These calculated values have been blurred a little, so none is exact

crystal; space group; system; method; remark; result
wurtzite GaN; P63mc, No. 186; Al on the Ga site paired with As on the N site; approximate HSE06 hybrid DFT; -; binding energy of the complex (Al_Ga^{×} + As_N^{•} → (Al_Ga–As_N)^{•}, isolated defects minus complex) -0.26 eV
monoclinic HfO2; P21/c; Y on Hf's site; approximate HSE06 hybrid DFT; -; (0/-) level relative to the valence band maximum 0.54 eV
4H-CSi; P63mc, No. 186; Si vacancy defect paired with interstitial F; approximate HSE06 hybrid DFT; "v_Si–F_i(+1) can rearrange into a lower defect; v_Si–F_i can rearrange into a lower defect"; (+/0) level relative to the valence band maximum -0.01 eV
monoclinic O2Zr; -; Y on the Zr site; approximate HSE06 hybrid DFT; the host may rearrange around Y_Zr(+1); (+/0) level's depth below the conduction band minimum 5.27 eV
α-Al2O3; -; C on the Al site paired with F on the O site; approximate HSE06 hybrid DFT; C_Al–F_O can rearrange into a lower defect; binding energy of the complex (neutral pair from neutral constituents, isolated defects minus complex) 4.35 eV
c-BN; -; S on the N site paired with S on the N site; approximate HSE06 hybrid DFT; -; (2+/0) level relative to the valence band maximum 5.3 eV
GaInO4Zn; P2/m, No. 10; indium–oxygen divacancy, an ordered alloy; approximate HSE06 hybrid DFT; -; binding energy of the complex (Fermi energy at mid-gap, isolated defects minus complex) 2.86 eV
diamond-cubic Ge; Fd-3m, No. 227; substitutional Bi paired with substitutional Si; approximate HSE06 hybrid DFT; -; binding energy of the complex (Fermi energy at the conduction band edge, isolated defects minus complex) -0.3 eV
alpha-quartz O2Si; P3221, No. 154; B on the Si site paired with an O vacancy defect; approximate HSE06 hybrid DFT; -; binding energy of the complex (B_Si^{×} + Vac_O^{×} → (B_Si–Vac_O)^{×}, isolated defects minus complex) 3.3 eV
diamond cubic Si; Fd-3m, No. 227; substitutional As paired with interstitial C; approximate HSE06 hybrid DFT; -; binding energy of the complex (As_Si^{•} + C_i′ → (As_Si–C_i)^{×}, isolated defects minus complex) 0.9 eV
A-La2O3; -; Sr on the La site paired with a La vacancy defect; approximate HSE06 hybrid DFT; the host may rearrange around Sr_La–v_La(-2); (2-/4-) level relative to the valence band maximum 1.64 eV
rhombohedral AlLaO3; -; migration of the Ag interstitial, charge state +1; approximate r2SCAN meta-GGA; -; E_mig for 3D diffusion 1.18 eV
2H-Se2W; P63/mmc, No. 194; selenium divacancy; approximate HSE06 hybrid DFT; at or just beyond a band edge in HSE06; (-/2-) level relative to the valence band maximum 1.51 eV
β-N4Si3; -; migration of the Ga interstitial, charge state +1; approximate r2SCAN meta-GGA; -; migration barrier along [0 0 1] 0.33 eV
Y2O3; Ia-3; Cl migration by the vacancy mechanism, bixbyite, on O's site, paired with a vacancy of O, charge +3; approximate r2SCAN meta-GGA; -; E_mig for 3D diffusion 1.46 eV
β-Ga2O3; C2/m, No. 12; Al on the Ga site paired with Zn on the Ga site; approximate HSE06 hybrid DFT; -; binding energy of the complex (Fermi energy at the conduction band edge, isolated defects minus complex) 0.09 eV
rutile O2Ti; -; migration of the C interstitial, charge state +4; approximate r2SCAN meta-GGA; -; migration barrier along [0 0 1] 1.14 eV
α-quartz GeO2; -; F–vacancy pair moving on the O sublattice, charge state +1; approximate r2SCAN meta-GGA; -; E_mig for 3D diffusion 3.38 eV
zinc blende AsGa; -; Sn on the Ga site paired with Zn on the Ga site; approximate HSE06 hybrid DFT; -; binding energy of the complex (Fermi energy at mid-gap, isolated defects minus complex) 0.35 eV
sinoite (N2OSi2); -; O antisite on the N site paired with an O antisite on the N site; approximate HSE06 hybrid DFT; -; binding energy of the complex (O_N′ + O_N′ → (O_N–O_N)′′, isolated defects minus complex) 0.92 eV
ordered zinc blende In0.5Ga0.5As; -; migration of the La interstitial, charge state +3; approximate HSE06 hybrid DFT; -; migration barrier within the (0 0 1) plane 1.49 eV
ordered Hf0.5Zr0.5O2; Pc, No. 7; Ga on the Hf site paired with Si on the Hf site, an ordered alloy; approximate HSE06 hybrid DFT; -; binding energy of the complex (neutral pair from neutral constituents, isolated defects minus complex) 0.78 eV
diamond-cubic C; -; In–vacancy pair moving on the C sublattice, charge state -2, unpaired electrons: 1; approximate r2SCAN meta-GGA; r2SCAN's barrier changed by -0.86 eV from the smaller supercell to the larger, so it may not be converged in the cell's size; E_mig for 3D diffusion 10.19 eV
wurtzite OZn; -; N on the O site paired with Sn on the Zn site; approximate HSE06 hybrid DFT; -; binding energy of the complex (neutral pair from neutral constituents, isolated defects minus complex) 3.04 eV